amorphous Si87Al7B6 oxynitride with 40% N | ML-r2SCAN with HSE06's shift (remark: a learned potential made the glass; this method failed a lab check) | predicted Tauc gap 5.33 eV
amorphous Sb48Se34Te18 | ML-r2SCAN+rVV10 (remark: a learned potential made the glass) | gravimetric density 5.59 g/cm³
Ba4PtAg2 in C2/m | ML-r²SCAN | bulk modulus 18.8 GPa
SiO2/HfO2 (amorphous, oxide dipole layer with Cs/Sm = 75/25) | ML-r²SCAN (remark: a learned potential made the glass; this method failed a lab check; the HfO2 is largely crystalline) | threshold voltage shift -1.802 V
WP2 contact on GaP (100) | ML-r²SCAN | interface energy E_int 1.51 J/m^2
Zn84Cu16 metallic glass | ML-r²SCAN (remark: a learned potential made the glass) | gravimetric density 7.16 g/cm³
Zr2NbO6 in P42/mnm, neutral O vacancy, O-rich | ML-r²SCAN | defect formation enthalpy ΔH_f 6.37 eV
AgBi(IO3)3(OH) in P-1 | ML-r2SCANh | high-frequency dielectric constant ε_∞ 4.01
In2Ni3 (001) in C2/m | ML-r²SCAN | specific surface energy 1.24 J/m^2
InxGa1−xP (x = 0.25)/GaP, pseudomorphic on GaAs0.5P0.5(001) | ML-HSE06 with spin–orbit coupling (remark: this method failed a lab check) | valence-band offset (In0.25Ga0.75P minus GaP) -0.07 eV
bcc chromium metal, dilute Ir impurity | ML-r²SCAN | solution energy relative to the elemental solute 0.01 eV
CaS in P63mc, (11-20) surface | ML-r2SCAN+rVV10 | specific surface energy 0.64 J/m^2
NaSr2TaN3F in Pbca | ML-r²SCAN | m_e* 0.84 m₀
AlAs0.375Sb0.625/Hg0.1875Cd0.8125Se on InAs(001) | ML-HSE06 with spin–orbit coupling (remark: this method failed a lab check) | valence-band offset (AlAs0.375Sb0.625 minus Hg0.1875Cd0.8125Se) 0.82 eV
LiZn2YO4 in Pmn21, (110) surface | ML-r²SCAN | E_vac − E_VBM 5.66 eV
CsBaNdCdTe4 in C2 | ML-r2SCAN and r2SCAN+rVV10 | ε(0) 12.3
fcc Rh (111) on a rhombohedral MgCN2 (01-12) substrate | ML-r2SCAN+rVV10 (remark: this method failed a lab check) | ideal work of separation (W_sep) 0.94 J/m^2
Sr3Ca9Cd2Ga4 in I-42m | ML-r²SCAN | bulk modulus 26.6 GPa
MgCdGeTe2S2 in P2_1 | ML-r2SCAN+rVV10 | elastic shear modulus 15.3 GPa
AlAs1−xSbx (x = 0.625)/MgSe1−xTex (x = 0.25), pseudomorphic on InP(001) | ML-HSE06 with spin–orbit coupling (remark: this method failed a lab check) | valence-band offset (AlAs0.375Sb0.625 minus MgSe0.75Te0.25) 1.50 eV
Cs4Zn7Sn6Sb10 in R3c, temperature: 300 | ML-r²SCAN | r2SCAN-BTE orientationally averaged lattice thermal conductivity at 300 K in the isotopically pure limit 0.59 W/m-K
Sr3TeS2 in Immm | ML-r2SCAN+rVV10 | hole mass 0.65 m₀
Mn (manganese metal) in P4_132, dilute Ag impurity | ML-r²SCAN | solution energy relative to the elemental solute 0.52 eV
Mn2InSnSb2Te12 in P-31c | ML-r2SCAN+U (remark: without LO-TO splitting) | maximum zone-center phonon frequency (no LO-TO splitting) 194 cm-1
Cu (001) deposited on Bi2O3 (−101) | ML-r2SCAN+rVV10 with HSE06 band edges | n-SBH 1.40 eV
Cs2PdSe16 in P-4b2 | ML-HSE | high-frequency dielectric constant ε_∞ 6.59
BaBiNbN6 in P-31c, Bi_Nb + Nb_Bi antisite pair, charge: 0 | ML-r²SCAN | energy cost of swapping two nearby atoms 0.65 eV
K2Fe2PdBr4Cl6 in P-3m1 | ML-r2SCAN+U+rVV10 | elastic shear modulus 6.8 GPa
a-Si0.84Al0.16O0.92N0.666 | ML-r2SCAN+rVV10 (remark: a learned potential made the glass) | per-atom formation energy -2.10 eV/atom
Li8CuN3 in C2/m, (11-1) surface | an ML model of the study of adsorption in HSE06 (starting from r2SCAN+rVV10's structures) | hybrid-DFT (HSE06) adsorption energy for *O 0.23 eV
a-Si56C29O10H5 (2.462 g/cm3) | ML-r2SCAN+rVV10 (remark: a learned potential made the glass) | per-atom formation energy -0.22 eV/atom
AuGeBa4 in P-1, Ge_Ba + Ba_Ge antisite pair, charge: 0 | ML-r2SCAN+rVV10 | energy cost of swapping two nearby atoms 2.84 eV